Estimates for ideal, clean interfaces

## Fm-3m ErSb(100) on Pm-3m PbTiO3(100)
ML-r²SCAN+rVV10 results
remark: this method failed a lab check: work of separation
work of separation: 1.17 J/m²

## C2221 Y3TaO7(100) on Fm-3m Rb2TeCl6(110)
ML-r²SCAN+rVV10 results
work of separation: 0.79 J/m²

## B2 HoMg(110) on an α-CdP2(100) substrate
ML-r²SCAN+rVV10 results
remark: this method failed a lab check: work of separation
work of separation: 1.83 J/m²

## P-3m1 HfS2(0001) on Fm-3m SrS(100)
ML-r²SCAN+rVV10 results
work of separation: 0.36 J/m²

## Pm-3m MgAu(111) on Pnma Ni2Ge(100)
ML-r²SCAN+rVV10 results
work of separation: 2.38 J/m²

## cubic ScPtSb(100) on a half-Heusler YNiSb(100) substrate
ML-r²SCAN+rVV10 results
work of separation: 2.25 J/m²

## monoclinic As2S3(010) on a tetragonal BaTiO3(100) substrate
ML-r²SCAN+rVV10 results
work of separation: 0.48 J/m²

## Ti2N(111) (anti-rutile type)/Y(0001) interface
ML-r²SCAN+rVV10 results
remark: this method has passed no lab check, and failed one on pairs that react
work of separation: 2.53 J/m²